{"compound": "WP4O12", "space_group": "C2/m", "system": "W and P on each other's sites, charge: 0", "method": "ML-DFT-r2SCAN", "energy to exchange two nearby atoms [eV]": 2.56}
{"compound": "Sb3Te2", "space_group": "R-3m, #166", "system": "Te–Sb exchange defect, charge: 0", "method": "ML-DFT-r2SCAN", "energy to exchange two nearby atoms [eV]": 0.34}
{"compound": "SrIrZn2", "space_group": "Cmcm, #63", "system": "Ir–Zn exchange defect, charge: 0", "method": "ML-DFT-r2SCAN", "energy to exchange two nearby atoms [eV]": 0.92}
{"compound": "HfAl2", "space_group": "Cmmm, #65", "system": "Al–Hf exchange defect, charge: 0", "method": "ML-DFT-r2SCAN", "energy to exchange two nearby atoms [eV]": 2.15}
{"compound": "Cu3Mo2O9", "space_group": "Pnma, #62", "system": "Cu–Mo exchange defect, charge: 0", "method": "ML-DFT-r2SCAN", "energy to exchange two nearby atoms [eV]": 4.02}
{"compound": "Al9In6Ge4B3", "space_group": "Pnma, #62", "system": "B–Al exchange defect, charge: 0", "method": "ML-DFT-r2SCAN", "energy to exchange two nearby atoms [eV]": 2.22}
{"compound": "Gd2CuO4", "space_group": "Cmce", "system": "Cu and Gd on each other's sites, charge: 0", "method": "ML-DFT-r2SCAN", "energy to exchange two nearby atoms [eV]": 2.26}
{"compound": "La4Cu3O10", "space_group": "Cmce", "system": "La and Cu on each other's sites, charge: 0", "method": "ML-r2SCAN+U", "energy to exchange two nearby atoms [eV]": 3.80}
{"compound": "Ir2TeO6", "space_group": "P42/mnm", "system": "Ir and Te on each other's sites, charge: 0", "method": "ML-r2SCAN+U", "energy to exchange two nearby atoms [eV]": 0.77}
{"compound": "W3Ga", "space_group": "Pm-3n, #223", "system": "W–Ga exchange defect, charge: 0", "method": "ML-DFT-r2SCAN", "energy to exchange two nearby atoms [eV]": 2.20}
{"compound": "Y4CSe", "space_group": "P2/m, #10", "system": "C–Se exchange defect, charge: 0", "method": "ML-DFT-r2SCAN", "energy to exchange two nearby atoms [eV]": 0.60}
{"compound": "Ca5Mg24", "space_group": "I-43m, #217", "system": "Mg–Ca exchange defect, charge: 0", "method": "ML-DFT-r2SCAN", "energy to exchange two nearby atoms [eV]": 0.46}
{"compound": "SrTaF7", "space_group": "P-1", "system": "Ta and Sr on each other's sites, charge: 0", "method": "ML-DFT-r2SCAN", "energy to exchange two nearby atoms [eV]": 4.61}
{"compound": "TiWSe", "space_group": "P4/nmm", "system": "W and Se on each other's sites, charge: 0", "method": "ML-DFT-r2SCAN", "energy to exchange two nearby atoms [eV]": 4.67}
{"compound": "LiSi3BO8", "space_group": "P-4", "system": "Li and B on each other's sites, charge: 0", "method": "ML-DFT-r2SCAN", "energy to exchange two nearby atoms [eV]": 2.50}
{"compound": "LiMgBi", "space_group": "F-43m", "system": "Li and Mg on each other's sites, charge: 0", "method": "ML-r2SCAN+rVV10", "energy to exchange two nearby atoms [eV]": 0.54}